Surrogate-model predictions:

K2HfI2Cl4 (space group C2/m) was studied in ML-r2SCAN + SOC, where its spin-splitting parameter α of the conduction band equals 0.0000 eV Å.